formula  symmetry  system  method  remark  result
Sr8As5H  I-4  -  ML-r²SCAN+rVV10  -  electron mass (along c) 1.3 m_e
Pb2Sn4Sc3Zr9C6  P3m1, #156  -  ML-r²SCAN  -  reflectance (450 nm) 47 %
TiS2O6  P2_1/c, #14  300 K  ML-r²SCAN+U  -  median free path (heat carriers) 1.8 nm
C12H10S2  P2, #3  -  ML-r²SCAN+rVV10 shifted to the HSE06 gap  -  refractive index at long wavelengths 1.9
SiS2  Ibam, #72  (211) face  ML-r²SCAN+rVV10  -  predicted gap at face 3.1 eV
Al3Ir2Hf3  P321, #150  -  ML-r²SCAN  -  interband ε2 (1 eV) 34
ZnMnAl2O6  R-3, #148  300 K  ML-r²SCAN+U  -  tunnelling percent of conductivity 3
Pd3GeAs2  Cmc2_1, #36  -  ML-r²SCAN  -  interband ε2 (2 eV) 22
InF3  Pm-3m, #221  -  ML-r²SCAN shifted to the HSE06 gap  -  predicted onset above band gap 0.78 eV
ScGd4Sb3Se6S2  R-3m, #166  -  ML-r²SCAN  -  hydrostatic bulk modulus 47 GPa
Lu12ThZrSi8Se6  R3  -  ML-r²SCAN  -  reflectance (633 nm) 41 %
Ca3Ag2Ni2  Cmmm  -  ML-r²SCAN  -  interband ε2 (5 eV) 3.1
Cu2ScSi3  C2/m, #12  -  ML-r²SCAN  -  reflectance (633 nm) 56 %
Co3Sc2Si2  C2/m, #12  -  ML-r²SCAN  -  resistivity times mean free path along worst axis 39 ×10⁻¹⁶ Ω m²
Tl2SBr6  P-31m  -  ML-HSE06  -  predicted band gap with spin-orbit coupling 2.1 eV
Al11Mn2Mg17Si2  C222_1, #20  -  ML-r²SCAN  -  lowest plasmon 14 eV
In2MgY3  P4/mmm, #123  -  ML-r²SCAN  -  volume 27 Å³/atom
Al2BiYO6  P2_1/m, #11  -  ML-r²SCAN  -  highest longitudinal phonon frequency at gamma 771 cm-1
AlLiNa3SbO6  C2, #5  -  ML-r²SCAN+U shifted to the HSE06 gap  -  predicted onset above band gap 0.27 eV
Rh3HoBa7  R3m, #160  -  ML-r²SCAN+rVV10  -  wavelength (dip in reflectance) 553 nm
AlIn3Sb4  I-42m, #121  Cu interstitial, under the most favorable growth conditions for the defect  ML-r²SCAN+rVV10 with HSE06 band edges  further charges may be stable  formation energy with Fermi level at valence band top (charge -1) 2.8 eV
URbBr6  R-3m, #166  -  ML-r²SCAN+U shifted to the HSE06 gap  -  predicted onset above band gap 0.15 eV
V3Ce3Cl2O12F  P-1, #2  -  ML-r²SCAN+U  -  volume 15 Å³/atom
VTaTi2  Cmcm, #63  -  ML-r²SCAN  -  interband ε2 (5 eV) 10
LuWO4Br  I-43m  -  ML-DD-r²SCANH with spin-orbit coupling  -  excess of the least direct gap over the band gap by DD-r2SCANH 0.12 eV
RhScC3  Cmcm, #63  -  ML-r²SCAN  -  transverse sound speed 4.0 km/s
SbCoCrO4  Imma, #74  -  ML-r²SCAN+U  -  lead of parallel spins over the best other order -20 meV per magnetic atom
BiPb2Ca4  I-42d, #122  -  ML-r²SCAN  -  sunlight absorbed by an opaque piece 58 %
Ga16Co47Nb  Fmm2, #42  -  ML-r²SCAN  -  permittivity at 633 nm (ε1) -6
P63/mmc VP(10-10) on R-3 CrCl3(0001)  -  -  ML-r²SCAN+rVV10  -  interface dipole -0.2 eV
V2CrPd8  C2/m  -  ML-r²SCAN  -  spin polarisation at Fermi level 13 %
Fe4AgPd5  Pbam, #55  -  ML-r²SCAN  -  permittivity at 633 nm (ε2) 22